Machine-learning estimates for materials that may not exist (not simulated directly).

ML-r²SCAN+rVV10 predicts that SnGe<sub>3</sub>BiP<sub>2</sub> in I-42d has an RMS Fermi velocity of 5.8 ×10⁵ m/s.